Machine-learning estimates, not calculations

ML-predicted r2SCAN+rVV10 gives the orthorhombic Ca₂Si(001)/rhombohedral BaSnF₆(011̄2) interface a work of separation per unit area of 1.31 J m-2.
ML-predicted r2SCAN+rVV10 predicts that the fluorite-type PrH₂(111)/413 MAX phase AlTi₄N₃(0001) interface has a work of separation per unit area of 2.42 J m-2.
ML-predicted r2SCAN+rVV10 gives the bcc W(100)/hexagonal Be(0001) interface a work of separation per unit area of 4.46 J m-2.
ML-predicted r2SCAN+rVV10 gives Fd-3m Si(111) on P4/nmm BiOBr(001) a work of separation per unit area of 0.43 J m-2.
ML-predicted r2SCAN+rVV10 gives the fcc Cu(100)/scheelite-type CaZnF₄(001) interface (remark: this method failed a lab check: work of separation) a work of separation per unit area of 0.59 J m-2.
ML-predicted r2SCAN+rVV10 gives Pm-3m YbIn(100) on R-3m SrCN2(01-12) (remark: this method failed a lab check: work of separation) a work of separation per unit area of 0.78 J m-2.
ML-predicted r2SCAN+rVV10 predicts that the C49 ZrSi₂(021)/rhombohedral RbHoS₂(101̄4) interface (remark: this method failed a lab check: work of separation) has a work of separation per unit area of 0.65 J m-2.
ML-predicted r2SCAN+rVV10 predicts that P4/mmm TiAl(001) on Pm-3m TbHg(110) has a work of separation per unit area of 3.07 J m-2.
ML-predicted r2SCAN+rVV10 predicts that Fd-3m Si(111) on Fm-3m Rb2Se(111) has a work of separation per unit area of 0.48 J m-2.
ML-predicted r2SCAN+rVV10 predicts that the α-Ge₃N₄(101̄0)/tetragonal BiOBr(001) interface has a work of separation per unit area of 0.38 J m-2.
ML-predicted r2SCAN+rVV10 predicts that the hexagonal MnAs(101̄0)/trigonal Ta₂C(011̄1) interface has a work of separation per unit area of 2.57 J m-2.
ML-predicted r2SCAN+rVV10 predicts that the hexagonal Na₃P(101̄0)/monoclinic HfS₃(001) interface has a work of separation per unit area of 0.38 J m-2.